# Values estimated by a neural network for known or invented materials (not first-principles results)

FrK$_3$Na$_4$S$_8$ (francium potassium sodium sulfide) [P2, No. 3] by ML-r2SCAN+rVV10 => E$_f$ -1.0 eV/atom
NiRuB (nickel ruthenium boride) [P2$_1$/m, No. 11] by ML-r²SCAN => compression modulus 279 GPa
non-crystalline Al$_2$O$_3$-Ga$_2$O$_3$-La$_2$O$_3$ (28 mol% Ga$_2$O$_3$ and 13 mol% La$_2$O$_3$, balance Al$_2$O$_3$) by an ML model of a learned potential => density ρ 3.9 g/cm³
Zr6Sc2Al4Ga5Mo3 [I4mm], (110) surface by ML-r²SCAN => γ$_{surf}$ 1.8 J m⁻²
Ti$_3$Sn$_2$O$_8$ (titanium tin oxide) [R$\bar{3}$m, No. 166] by ML-HSE => estimated band gap 2.2 eV
non-crystalline S$_{37}$As$_{23}$Ge$_{22}$Ga$_{18}$ by ML-HSE (remark: a learned potential made the glass) => estimated band gap (tail states excluded) 2.0 eV
BiCoTeO6 [P-31c] by ML-r2SCAN+rVV10 => compression modulus 164 GPa
Sc dissolved in Cu at 500 K by ML-r²SCAN => ΔG$_{seg}$ (bulk → GB) -0.8 eV
non-crystalline La$_2$O$_3$-Ta$_2$O$_5$-ZrO$_2$ (28.1 mol% Ta$_2$O$_5$ and 24.6 mol% ZrO$_2$, balance La$_2$O$_3$) by ML-r2SCAN+rVV10 (remark: a learned potential made the glass) => E-modulus 91 GPa
GaN channel with an a-Ti$_{0.5}$Y$_{0.5}$O$_{1.27}$N$_{0.32}$ dielectric by ML-r2SCAN with hybrid band edges (remark: a learned potential made the glass; this method failed a lab check) => conduction-edge offset (Ti$_{0.5}$Y$_{0.5}$O$_{1.27}$N$_{0.32}$ relative to GaN) 0.8 eV
CoCr2O4 [Ima2], neutral O vacancy, O-rich by ML-r2SCAN+U => ΔE$_f$ 5.3 eV
(Mn12H10O4As2)Cl2 [C2] by ML-r2SCAN+rVV10 => shear modulus μ 14 GPa
Immm V3B4(001) on Pna21 MgGeN2(100) by ML-r2SCAN+rVV10 (remark: this method failed a lab check) => interfacial work of separation 3.3 J m⁻²
BaTe$_4$O$_8$(PO$_4$)$_2$ [I$\bar{4}$2m, No. 121], N dopant on an O site (NO) by ML-r2SCAN with HSE06 band edges (remark: further charges may be stable) => transition level ε(−1/0) measured from the VBM 1.5 eV
non-crystalline Ta$_{0.52}$Si$_{0.48}$O$_{1.64}$N$_{0.41}$ by ML-r²SCAN (remark: a learned potential made the glass) => E$_{form}$ -2.5 eV/atom
Hf(0001) on rock salt-type LiF(001) by ML-r2SCAN+rVV10 with HSE06 band edges => Schottky barrier height for electrons 4.9 eV
CdF$_2$(110) [Fm$\bar{3}$m] deposited on ScAlN$_2$(110) [Pmc2$_1$] [wurtzite (10-10)] by ML-r2SCAN+rVV10 with HSE06 band edges => VBO (CdF$_2$ − ScAlN$_2$) -3.7 eV
Na3NbO4 [C2/c], Na and Nb on each other's sites, charge: 0 by ML-r²SCAN => E$_f$ (close antisite pair) 2.4 eV
AgMg(110) on ZrO2(001) (tetragonal zirconia structure) by ML-r2SCAN+rVV10 (remark: this method failed a lab check) => interfacial work of separation 1.1 J m⁻²
SrB2O4 [Pccn], interstitial O by ML-r2SCAN with HSE06 band edges (remark: further charges may be stable) => transition level ε(−1/0) measured from the VBM 2.8 eV
SnSb$_2$Te$_4$(0001) [R$\bar{3}$m] deposited on WO$_3$(001) [P4/nmm] by ML-r2SCAN+rVV10 with HSE06 band edges => VBO (SnSb$_2$Te$_4$ − WO$_3$) 2.1 eV
crystalline Pt3WC4 on amorphous Al2O3 by ML-r²SCAN (remark: a learned potential made the glass; this method failed a lab check) => metal gate effective work function 4.7 eV
CuMgO2 [C2/m, monoclinic] by ML-r2SCAN+U => shear modulus μ 84 GPa
Hf$_2$FePd$_2$NiGa$_2$ [P$\bar{4}$m2, No. 115] by ML-r²SCAN => compression modulus 163 GPa